Learned estimates of DFT results for materials that may not exist (not calculations):

monoclinic K$_{3}$CaO$_{4}$ in P2$_{1}$/c, (1 1 0) surface; ML-DFT-r2SCAN; ionisation energy: 2.7 eV
BaSrGeSe4 in P21/m, (10-1) surface; ML-r2SCAN+rVV10; ionisation energy: 4.4 eV
Cs2Na2H3Cl in P-4, (111) surface; ML-r2SCAN+D4; ionisation energy: 3.7 eV
C17H16N2 in P-1, (001) surface; ML-r2SCAN+rVV10; ionisation energy: 4.8 eV
GaO in R-3m, (0001) surface; ML-r2SCAN+rVV10; ionisation energy: 6.5 eV
orthorhombic CaGeO$_{2}$N in Pna2$_{1}$, (1 0 0) surface; ML-DFT-r2SCAN; ionisation energy: 4.8 eV
SrMg2Te3 in Imm2, (010) surface; ML-DFT-r2SCAN; ionisation energy: 5.7 eV
triclinic HfSn$_{7}$AsP$_{7}$Se$_{8}$ in P$\bar{1}$, (0 1 $\bar{1}$) surface; ML-r2SCAN+rVV10; ionisation energy: 4.9 eV
cubic RaSrPdTiO$_{6}$ in F$\bar{4}$3m, (1 1 0) surface; ML-r2SCAN+rVV10; ionisation energy: 6.0 eV
Os2P2TeSe in P21, (100) surface; ML-r2SCAN+rVV10; ionisation energy: 5.1 eV
CdIn4As4Te in I-4, (120) surface; ML-r2SCAN+rVV10; ionisation energy: 5.1 eV
BiCdPO6 in P312, (010) surface; ML-DFT-r2SCAN; ionisation energy: 7.6 eV